Estimates from a network trained on simulations (not first-principles results):

With ML-r2SCAN, we obtain for SiMgScON glass (22.5 at.% Si, 13.3 at.% Mg, 4.4 at.% Sc, 49.6 at.% O and 10.2 at.% N) (remark: a learned potential made the glass) a predicted electronic band gap taking tail states into account of 3.5 eV.
With ML-r2SCAN+D3, we obtain for Te-Ge-As glass (34 at.% Ge and 15 at.% As, balance Te) (remark: a learned potential made the glass) a predicted E_g (without band tails) of 1.0 eV.
Calculations on silicon tantalum yttrium oxide glass (Si0.8Ta0.13Y0.07O2.03) with ML-r2SCAN (remark: a learned potential made the glass) yield a predicted electronic band gap taking tail states into account of 4.3 eV.
Calculations on aluminum silicon scandium oxide glass (Si/(Al+Si+Sc) = 0.35, Sc/(Al+Si+Sc) = 0.24) with ML-HSE06 (remark: a learned potential made the glass) yield a predicted electronic band gap taking tail states into account of 5.5 eV.
Calculations on Se-As-Te glass (23 at.% As and 15 at.% Te, balance Se) with ML-r2SCAN+D3 (remark: a learned potential made the glass) yield a predicted E_g (without band tails) of 1.4 eV.
Calculations on Se-Sb-Te-As glass (29 at.% Sb, 11 at.% Te and 3 at.% As, balance Se) with ML-r2SCAN+D3 (remark: a learned potential made the glass) yield a predicted E_g (without band tails) of 1.2 eV.
With ML-HSE06, we obtain for GeSrAlON glass (23.3 at.% Ge, 12.1 at.% Sr, 6.2 at.% Al, 39.1 at.% O and 19.3 at.% N) (remark: a learned potential made the glass) a predicted electronic band gap taking tail states into account of 3.6 eV.
With ML-HSE06, we obtain for Se-Sb-S glass (11 at.% Sb and 6 at.% S, balance Se) (remark: a learned potential made the glass) a predicted E_g (without band tails) of 1.9 eV.